# Output of a DFT surrogate for real and hypothetical materials (not calculations)

ML-DFT (r2SCAN) run on InGaAs₂(001) contacted by BaSi finished: interface energy = -0.8 J/m²
ML-DFT (r2SCAN) run on BAs(001) contacted by YIr₂ finished: interface energy = 0.7 J/m²
ML-DFT (r2SCAN) run on BeTe(001) contacted by Zr₂Ga finished: interface energy = 0.2 J/m²
ML-DFT (r2SCAN) run on ZnO(101̄0) contacted by ScGa₃ finished: interface energy = -2.5 J/m²
ML-DFT (r2SCAN) run on InGaP₂(110) contacted by Ni₂B finished: interface energy = 1.0 J/m²
ML-DFT (r2SCAN) run on GaN(0001̄) contacted by GdSi finished: interface energy = 0.4 J/m²
ML-DFT (r2SCAN) run on ErGa2 on Ge(001) finished: interface energy = 0.4 J/m²
ML-DFT (r2SCAN) run on TiNi2Ga on InGaP2(001) finished: interface energy = 0.3 J/m²